Estimates, from a fitted model

For each compound: ML-estimated volume per atom V₀ [Å³/atom]; ML-estimated energy of formation [eV per atom]
LaGaPu2, 26.2, -0.42
UMo2Si2 (I4/mmm), 16.81, -0.49
Th2AsN2 (I4/mmm), 20.4, -1.77
Ba2YbNpO6, 15.95, -3.51
U5Si4 (P41212), 20.5, -0.45
Re0.02U0.98H3C3O6, 11.81, -1.47
Cs2U2WS10, 28.5, -1.29
BaLiNp2AsSe8, 26.5, -1.27